Estimates for ideal, clean interfaces

estimated r²SCAN+rVV10 predicts that cubic SnTe (100) with a cubic Ca4Al6O13 (100) overlayer has a work of interfacial separation of 0.6 J/m^2.
estimated r²SCAN+rVV10 gives Tl (0001) on rutile-type IrO2 (110) (remark: this method has passed no lab check, and failed one on pairs that react) a work of separation (WoS) of 1.7 J/m^2.